| crystal | space group | theory | result |
|---|---|---|---|
| CaS(100) on NiO(100) | - | ML-r2SCAN+rVV10 | minimum distance across the interface d_min 2.5 angstrom |
| Cs3RbHg2H8 | P-3m1, trigonal | ML-HSE | bandgap calculated with spin–orbit coupling (SOC) 4.2 eV |
| Rb2Na4Lu4O9 | C2/m | ML-HSE | volume per atom 15 Å3/atom |
| Ba4ZrO6 | R-3c | ML-r²SCAN | predicted direct band gap with SOC 3.6 eV |
| Cr2Ni3B6 | Amm2, orthorhombic | ML-r²SCAN | average interband dielectric loss factor ε″ over the 800–2500 nm band 37 |
| Hf2TiMnSi2 | P-4m2, tetragonal | ML-r²SCAN | solar absorptivity of the opaque material 46 % |
| Fe2CoRuGe2 | Ibam, orthorhombic | ML-r²SCAN | √⟨v_F²⟩ 3.3 ×10⁵ m/s |
| Y5Sb4Te | I4/m | ML-r2SCAN+rVV10 | bandgap calculated with spin–orbit coupling (SOC) 0.0 eV |
| BaRuGe3 | I4mm, tetragonal | ML-r²SCAN | reflectivity at 450 nm 43 % |
| TlEuCr2O8 | C2/m, monoclinic | ML-r2SCAN+U | net magnetic moment μ 0.49 Bohr magnetons per atom |
| Mn5Pd10In4Sb | R-3m, rhombohedral | ML-r²SCAN | Fermi-level spin polarization magnitude 13 % |
| CsLiNa2Cl4 | I-42m, tetragonal | ML-r2SCAN+rVV10 | mh (∥ ab) 4 m_0 |